Surrogate-model predictions

estimated r²SCAN+rVV10 gives tetragonal HfH₂ (101) grown on γ-Mg₂GeO₄ (110) (remark: this method failed a lab check: work of separation) a work of separation per unit area of 2.03 J m-2. estimated r²SCAN+rVV10 predicts that P63/mmc VP(10-10) on I4/mcm Ta2Ni(101) has a work of separation per unit area of 4.2 J m-2. estimated r²SCAN+rVV10 predicts that cubic YPd₃ (100) grown on cubic SrPd₂ (111) has a work of separation per unit area of 2.33 J m-2. estimated r²SCAN+rVV10 gives P6/mmm ThNi2(10-11) on P63mc ZnO(10-10) (remark: this method failed a lab check: work of separation) a work of separation per unit area of 2.62 J m-2.